At the ML-DFT (r2SCAN) level, amorphous Fe74Hf19Ta7 oxide (remark: a learned potential made the glass) shows a dielectric constant κ (static) of 17.
According to ML-DFT (r2SCAN), a-ZnCaPOx (Zn:Ca:P = 42:31:27) (remark: a learned potential made the glass) has a dielectric constant κ (static) of 10.
At the ML-DFT (r2SCAN) level, amorphous Ir51Si49 oxide (remark: a learned potential made the glass) shows a dielectric constant κ (static) of 8.
At the ML-DFT (r2SCAN) level, amorphous Ca71Te29 oxide (remark: a learned potential made the glass) shows a dielectric constant κ (static) of 14.
According to ML-DFT (r2SCAN), amorphous Y36Zr33Ta19Sc12 oxide (remark: a learned potential made the glass) has a dielectric constant κ (static) of 21.
According to ML-DFT (r2SCAN), a-WZrYOx (W:Zr:Y = 59:34:7) (remark: a learned potential made the glass) has a dielectric constant κ (static) of 13.
According to ML-DFT (r2SCAN), a-Ge–Sb–Se (38 at.% Ge, 20 at.% Sb and 42 at.% Se) (remark: a learned potential made the glass) has a dielectric constant κ (static) of 24.
At the ML-DFT (r2SCAN) level, amorphous Al77Cu23 oxide (remark: a learned potential made the glass) shows a dielectric constant κ (static) of 9.